- amorphous Si0.84Y0.11Ta0.05O1.97: ML-DFT (r2SCAN) (remark: a learned potential made the glass) formation energy per atom (ΔEf) -3.00 eV/atom